Machine-learning estimates, not calculations

According to ML-estimated HSE06, Li on Hf's site next to interstitial N in polar orthorhombic HfO2 (remark: shallow levels aren't counted) has a transition level for +2/+1 relative to the VBM of 1.45 eV. At the ML-HSE06 level, Zr at a site normally held by Si and interstitial H side by side in 4H-SiC shows a defect-pair binding energy for Zr_Si(0) + H_i(+1) → Zr_Si–H_i(+1) of 0.92 eV.